Surrogate-model predictions

| Formula | Space group | Case | Functional | Remark | Result |
|---|---|---|---|---|---|
| hexagonal La2O3 | - | B_La-O_i complex | ML-estimated HSE06 | - | binding energy (positive if they attract) (between neutral defects) 0.09 eV |
| 4H-SiC | P63mc | Ge occupying one Si site next to the Sn-on-C substitution | surrogate HSE06 | shallow levels aren't counted | +1/0 level relative to the VBM 0.75 eV |
| bixbyite In2O3 | Ia-3 | Ag substituting for In paired with Zn in place of one In atom | surrogate HSE06 | - | charge-conserving binding energy for Ag_In(0) + Zn_In(-1) → Ag_In–Zn_In(-1) 0.54 eV |
| α-quartz SiO2 | P3221 | Be on Si's site next to interstitial H | estimated HSE06 | shallow levels aren't counted | transition level for 0/-1 relative to the VBM 1.57 eV |
| silicon | - | Li_Si bound to a nearest-neighbour Si vacancy in the 0 charge state | estimated HSE06 | - | migration energy 1.57 eV |
| zinc-blende GaP | - | interstitial Mn atom paired with an extra Na atom between lattice sites at nearest-neighbour distance | surrogate HSE06 | - | binding energy when E_F lies at mid-gap 0.07 eV |
| CdTe | F-43m | migration of interstitial hafnium, zinc-blende, charge +4 | ML-estimated r2SCAN | - | migration energy 1.59 eV |
| monoclinic HfO2 | - | Al_Hf-Se_O pair | surrogate HSE06 | - | energy lowering upon pairing, Al_Hf(-1) + Se_O(+4) → Al_Hf–Se_O(+3) 3.54 eV |
| α-Al2O3 | - | complex of the Sb_Al substitutional defect and Hf substituting for Al at nearest-neighbour separation | ML-estimated HSE06 | shallow levels aren't counted | location of ε(+3/+1) above the valence band edge 3.85 eV |
| w-AlN | - | Cr at an interstitial site adjacent to a single O atom replacing N | ML-HSE06 | shallow levels aren't counted | 0/-1 charge-state transition energy above the VBM 4.98 eV |
| beta-Ga2O3 | - | first-neighbour pair formed by Ga at an interstitial site and the O vacancy | surrogate HSE06 | shallow levels aren't counted | +3/+1 thermodynamic level (from VBM) 3.56 eV |
| MgO | Fm-3m | Sc substituting for Mg and substitutional K on the Mg site side by side | ML-predicted HSE06 | shallow levels aren't counted | transition level above valence band (+2/+1) 0.19 eV |
| 2H-WS2 | P63/mmc | Y replacing a W atom beside Cl replacing a S atom | ML-estimated HSE06 | - | binding energy (positive if they attract) (Cl_S(+1) + Y_W(-1) → Cl_S–Y_W(0)) 1.13 eV |
| diamond | - | nearest-neighbour pair of one Sn atom in place of a host C atom and a single Mn interstitial | ML-HSE06 | - | binding energy (positive if they attract) (Sn_C(0) + Mn_i(-1) → Sn_C–Mn_i(-1)) 1.03 eV |
| 2H-MoS2 | P63/mmc | C on the S sublattice paired with La substituting for Mo at nearest-neighbour distance | ML-estimated HSE06 | - | reaction energy gain for C_S(-1) + La_Mo(-1) → C_S–La_Mo(-2) 0.01 eV |
| wurtzite GaN | - | N_Ga-P_Ga pair | estimated HSE06 | shallow levels aren't counted | energy of the +3/+2 transition above the valence band top 0.64 eV |
| Hf0.5Zr0.5O2 in hafnia's polar orthorhombic form, with Hf and Zr in alternate (001) planes | - | nearest-neighbor pair of an extra, interstitial F atom and a V_Hf vacancy | ML-estimated HSE06 | - | binding energy (positive if they attract) (between neutral defects) 1.87 eV |
| ZnO | - | Si_O-V_O pair [0], wurtzite | surrogate HSE06 | - | migration energy 2.28 eV |
| GaSb | F-43m | O migration by the interstitial mechanism, zinc-blende, charge -2 | surrogate HSE06 | - | rate-limiting migration barrier 1.58 eV |
| crystalline InGaZnO4, with Ga and Zn ordered in rows | - | P on the O site next to Re at a Ga site | ML-HSE06 | shallow levels aren't counted | thermodynamic charge transition level (+2/+1) from the valence band 2.23 eV |
| ZrSiO4 | I41/amd | C migration by the interstitial mechanism, zircon-type, charge +4 | ML-estimated HSE06 | - | diffusion barrier 1.78 eV |
| InP | - | vacancy-assisted K on In sites (with V_In), q = -5, zinc-blende | estimated r2SCAN | - | migration enthalpy 2.09 eV |
| ceria (CeO2) | Fm-3m | nearest-neighbor pair of zinc at a cerium site and silicon on the cerium site | ML-estimated HSE06 | - | defect-pair binding energy for Si_Ce(+1) + Zn_Ce(+2) → Si_Ce–Zn_Ce(+3) 0.6 eV |
| ZnTe | F-43m | vanadium migration by the interstitial mechanism, zinc-blende, charge 0 | ML-predicted r²SCAN | - | migration barrier 0.97 eV |
| CoSi2 | - | S on the Co site paired with a Co vacancy, fluorite-type | surrogate r2SCAN | - | migration enthalpy 2.88 eV |
| cubic Y2O3 | - | extra Y atom between lattice sites in the first coordination shell of the Zr_Y substitutional defect | surrogate HSE06 | shallow levels aren't counted | energy of the +2/+1 transition above the valence band top 4.68 eV |
| wurtzite BeO | - | substitutional gallium on the oxygen sublattice next to tellurium in place of one oxygen atom | surrogate HSE06 | - | complex binding energy with E_F at mid-gap 1.44 eV |
| TiSi2 | Fddd | Mo(Si) diffusing via V(Si), C54 | surrogate r2SCAN | - | migration enthalpy 1.75 eV |
| zinc-blende AlAs | F-43m | substitutional Hf on the Al site in the first coordination shell of the La-on-Al substitution | ML-predicted HSE06 | - | binding energy at E_F = the conduction band's bottom 0.08 eV |
| InGaAs2 | P-4m2 | interstitial W atom in charge state +1, ordered zinc-blende | estimated HSE06 | - | migration barrier 0.97 eV |
| monoclinic ZrO2 | - | first-neighbour pair formed by Zn on the Zr sublattice and P occupying one O site | ML-HSE06 | - | complex binding energy for total charge +5 4.03 eV |
| rock-salt ZrN | - | Ge(N) diffusing via V(N) | estimated r2SCAN | - | migration enthalpy 4.02 eV |